Machine-learning estimates, not calculations

{"formula": "4H-SiC", "sg": "P6₃mc", "case": "diffusion of the I_Si-V_Si complex, q = +1", "xc": "surrogate hybrid DFT (HSE06)", "migration barrier [eV]": 6.31}